These calculated values have been blurred a little, so none is exact

{"formula": "diamond cubic Si", "case": "B on Si's site next to B on Si's site", "xc": "approximate HSE06", "binding energy (positive if they attract) (B_Si(-1) + B_Si(-1) → B_Si–B_Si(-2)) [eV]": -0.94}
{"formula": "polar orthorhombic HfO2", "case": "substitutional Ti on the Hf site directly beside Al at a site normally held by Hf", "xc": "approximate HSE06", "-2/-3 charge-state transition energy above the VBM [eV]": 5.2}
{"formula": "Al2O3", "sg": "C2/m", "case": "-2 state of vacancy-mediated Hf_Al (V_Al partner), θ-phase", "xc": "approximate HSE06", "migration barrier (along [0 1 0]) [eV]": 2.17}
{"formula": "monoclinic ZrO2", "case": "Si on Zr's site next to interstitial H", "xc": "approximate HSE06", "energy released by the reaction Si_Zr(0) + H_i(+1) → Si_Zr–H_i(+1) [eV]": 0.74}